Q: What does ML-HSE06 give for a-Si0.8La0.14Y0.06O1.382N0.345 (remark: a learned potential made the glass)?
A: The estimated electronic gap counting tail states is 4.72 eV.

Task: estimate the ML-HSE06 result for a-Si0.86Y0.1Sc0.04O1.789N0.094 (remark: a learned potential made the glass).
Answer: estimated electronic gap counting tail states 5.29 eV

Task: estimate the ML-r2SCAN result for amorphous La53As47 oxynitride with 39% N (remark: a learned potential made the glass).
Answer: estimated electronic gap counting tail states 2.69 eV

Task: estimate the ML-HSE06 result for amorphous Si75Y12Al7Ti6 oxynitride with 5% N (remark: a learned potential made the glass).
Answer: estimated electronic gap counting tail states 4.31 eV

Q: What does ML-r²SCAN+D3 give for a-Ga11Ge26Se63 (remark: a learned potential made the glass)?
A: The estimated electronic band gap ignoring tail states is 1.65 eV.

Q: What does ML-r2SCAN give for amorphous Al86Se10La4 oxide (remark: a learned potential made the glass)?
A: The estimated electronic gap counting tail states is 3.79 eV.

Task: estimate the ML-HSE06 result for a-Ge26As14S60 (remark: a learned potential made the glass).
Answer: estimated electronic band gap ignoring tail states 2.76 eV

Task: estimate the ML-HSE06 result for a-(SiO2)0.53(MgO)0.38(TiO2)0.09 (remark: a learned potential made the glass).
Answer: estimated electronic gap counting tail states 4.55 eV

Q: What does ML-r²SCAN+D3 give for a-Si26S74 (remark: a learned potential made the glass)?
A: The estimated electronic band gap ignoring tail states is 3.03 eV.

Task: estimate the ML-r2SCAN result for amorphous Sr52Si26Ta22 oxynitride with 23% N (remark: a learned potential made the glass).
Answer: estimated electronic gap counting tail states 3.09 eV

Task: estimate the ML-HSE06 result for a-Ge39Sb31Te10Se20 (remark: a learned potential made the glass).
Answer: estimated electronic band gap ignoring tail states 1.32 eV

Q: What does ML-HSE06 give for amorphous Sr54Si31Y15 oxide (remark: a learned potential made the glass)?
A: The estimated electronic gap counting tail states is 4.92 eV.

Q: What does ML-r2SCAN give for a-Sc0.58Si0.42O1.12N0.393 (remark: a learned potential made the glass)?
A: The estimated electronic gap counting tail states is 3.21 eV.

Task: estimate the ML-HSE06 result for a-(SiO2)0.693(La2O3)0.209(Al2O3)0.098 (remark: a learned potential made the glass).
Answer: estimated electronic gap counting tail states 5.74 eV

Q: What does ML-r2SCAN give for a-Si0.96Mg0.04O1.307N0.436 (remark: a learned potential made the glass)?
A: The estimated electronic gap counting tail states is 3.81 eV.

Q: What does ML-r2SCAN give for amorphous As87Mg13 oxide (remark: a learned potential made the glass)?
A: The estimated electronic gap counting tail states is 3.16 eV.

Q: What does ML-r2SCAN give for a-Si0.68Hf0.24La0.08O1.45N0.34 (remark: a learned potential made the glass)?
A: The estimated electronic gap counting tail states is 3.43 eV.

Q: What does ML-HSE06 give for a-Ge24Si17Te8Se31S20 (remark: a learned potential made the glass)?
A: The estimated electronic band gap ignoring tail states is 2.21 eV.

Task: estimate the ML-r2SCAN result for amorphous Si46Al43Ta11 oxynitride with 30% N (remark: a learned potential made the glass).
Answer: estimated electronic gap counting tail states 2.95 eV

Q: What does ML-HSE06 give for a-Ga13Ge12Sb11Se64 (remark: a learned potential made the glass)?
A: The estimated electronic band gap ignoring tail states is 2.20 eV.

Task: estimate the ML-r²SCAN+D3 result for a-Ga12Ge31S57 (remark: a learned potential made the glass).
Answer: estimated electronic band gap ignoring tail states 2.04 eV

Q: What does ML-HSE06 give for a-Si0.64Y0.36O1.171N0.433 (remark: a learned potential made the glass)?
A: The estimated electronic gap counting tail states is 4.60 eV.

Task: estimate the ML-r²SCAN+D3 result for amorphous Ge41S35Se24 (remark: a learned potential made the glass).
Answer: estimated electronic band gap ignoring tail states 1.86 eV

Task: estimate the ML-r²SCAN+D3 result for a-Ge9As38Se49S4 (remark: a learned potential made the glass).
Answer: estimated electronic band gap ignoring tail states 1.69 eV